Surrogate-model predictions

ML-r2SCAN+rVV10 gives a rhodium(111) [Fm-3m]/nickel disilicide (111) [Fm-3m] junction a work of separation of 4.48 J/m2. ML-r2SCAN+rVV10 gives a Ni3Sn4(001) [C2/m]/tungsten(100) [Im-3m] junction a work of separation of 3.56 J/m2. ML-r2SCAN+rVV10 gives Pm-3m TmTl(111) on Pm-3m PrHg(111) a work of separation of 2.42 J/m2. ML-r2SCAN+rVV10 gives a tin(101) [I41/amd]/silver gallium sulfide (103) [I-42d] junction (remark: this method failed a lab check: work of separation) a work of separation of 0.86 J/m2.